Surrogate-model predictions

Crystal, Space group, Case, Method, Result
ferroelectric orthorhombic HfO2, -, interstitial N as a nearest neighbour of K substituting for Hf, ML-HSE06, binding energy when E_F lies at the conduction band's bottom -0.09 eV
"Hf0.5Zr0.5O2 in hafnia's polar orthorhombic form, with Hf and Zr in alternate (001) planes", -, Cu on Zr's site next to interstitial N, ML-estimated HSE06, binding energy for Cu_Zr(-2) + N_i(-1) → Cu_Zr–N_i(-3) 0.39 eV
α-quartz SiO2, P3221, Fe replacing a Si atom beside Al replacing a Si atom, ML-estimated HSE06, pair binding energy at total charge 0 1 eV
β-gallium oxide, "C2/m, no. 12", substitutional strontium impurity at the gallium site neighboring vanadium in an interstitial position, ML-estimated HSE06 hybrid DFT, complex binding energy for neutral defects (isolated defects minus complex) 3.73 eV
3C-SiC, -, Cl on the C sublattice directly beside Pd at a site normally held by C, ML-HSE06, binding energy (positive if they attract) (Cl_C(+2) + Pd_C(0) → Cl_C–Pd_C(+2)) 1.21 eV
α-Al2O3, -, single Ti atom replacing Al adjacent to substitutional Li on the Al site, ML-predicted HSE06, charge-conserving binding energy for Li_Al(+1) + Ti_Al(+1) → Li_Al–Ti_Al(+2) -0.01 eV
wurtzite GaN, P63mc, nearest-neighbour configuration of the Co interstitial and P substituting for N, ML-estimated HSE06, binding energy for E_F pinned at the conduction band's bottom 0.2 eV
monoclinic ZrO2, P21/c, In_Zr-Ti_Zr pair, ML-HSE06, binding energy for In_Zr(-1) + Ti_Zr(-1) → In_Zr–Ti_Zr(-2) -0.13 eV